Surrogate-model predictions

estimated r2SCAN+rVV10 gives a film of WC-type MoP(10-10) on rock-salt ThP(100) a W_sep of 1.88 J/m².